{"formula": "Pd7TiSn2Sb2", "sg": "I4/mmm", "xc": "ML-DFT-r2SCAN", "ε2 at 0.75 eV excluding the intraband (Drude) term": 48}